Surrogate-model predictions

With ML-predicted hybrid DFT (HSE06), we obtain for As on Si's site next to interstitial Be in alpha-quartz SiO2 (P3221) an E_bind (Fermi energy at mid-gap, energy cost of separating the pair) of 3.23 eV. Calculations on the B-F pair (B_C–F_i) in 4H-silicon carbide with surrogate hybrid DFT (HSE06) yield an E_bind (Fermi energy at the valence band edge, energy cost of separating the pair) of 2.4 eV. Calculations on the Fe-Si pair (Fe_i–Si_i) in diamond cubic silicon with ML-estimated hybrid DFT (HSE06) yield an E_bind ((Fe_i–Si_i)[−] from Fe_i[0] + Si_i[−], energy cost of separating the pair) of 1.55 eV. Calculations on the As-F pair (As_Ga–F_O) in IGZO (P2/m) (ordered alloy) with estimated hybrid DFT (HSE06) (remark: shallow levels aren't counted) yield a (3+/+) defect level above the top of the valence band of 2.01 eV.